Neural-network predictions (not simulated directly)

## interface of Hg₀.₁₂₅Zn₀.₈₇₅Se₀.₉₃₇₅Te₀.₀₆₂₅ with MgSTe (Te content 12.5%) on a (001) In₀.₄₃₇₅Al₀.₅₆₂₅As₀.₃₇₅P₀.₆₂₅ substrate
ML-HSE06 + spin-orbit coupling results
remark: this method failed a lab check
ΔEv (Hg₀.₁₂₅Zn₀.₈₇₅Se₀.₉₃₇₅Te₀.₀₆₂₅ relative to MgS₀.₈₇₅Te₀.₁₂₅): 0.82 eV

## hexagonal Hf₇NbSiN₇ [P6̄2m]
ML-r2SCAN meta-GGA results
enthalpy of formation: -1.63 eV atom⁻¹

## amorphous Mg36As35Al29 oxide
an ML model of a learned potential results
density ρ: 3.33 g/cc

## Y4Ho3S12 [Ibam]
ML-r2SCAN meta-GGA results
K0: 78 GPa

## monoclinic Gd₂GaDyO₆ [P2₁/c]
ML-r2SCAN meta-GGA results
remark: without LO-TO splitting
highest optical phonon frequency at Γ: 641 1/cm

## interface of AlGaSb (Al content 6.25%) with AlGaAs (Al content 68.75%) on a (001) In₀.₅Al₀.₅As substrate
ML-HSE06 + spin-orbit coupling results
remark: this method failed a lab check
ΔEc (Al₀.₆₈₇₅Ga₀.₃₁₂₅As relative to Al₀.₀₆₂₅Ga₀.₉₃₇₅Sb): -0.17 eV

## tetragonal Ba₉Sr₆Tb₆Dy₄Cl₁₀O₂₅ [I4/mmm], (101) surface plane
ML-r2SCAN meta-GGA results
surface formation energy: 0.78 J m-2

## cubic Zr₂RuNi [Fm3̄m]
ML-DFT (PBEsol) results
enthalpy of formation: -0.44 eV atom⁻¹